Estimated by a model fitted to DFT

formula & space group & case & theory & remark & result \\
\hline
wurtzite GaN & P63mc & nearest-neighbor pair of Cl substituting for N and an As atom occupying a N site & ML-estimated HSE06 & shallow levels aren't counted & E(+2/0) − E_VBM 2.99 eV \\
4H-SiC & P63mc & interstitial H next to interstitial vanadium (V, which isn't a vacancy) & estimated HSE06 hybrid DFT & - & pair binding energy for Fermi energy at the conduction band edge (positive = bound) 0.85 eV \\
bixbyite In2O3 & Ia-3 & substitutional Sc on the In sublattice paired with an In vacancy & ML-HSE06 & - & equilibrium binding energy at the host's own trapped hole's level 0.2 eV \\
polar orthorhombic HfO2 & Pca21 & Mg substituting for Hf next to the W-on-Hf substitution & ML-estimated HSE06 & shallow levels aren't counted & +2/0 thermodynamic level (from VBM) 0.91 eV \\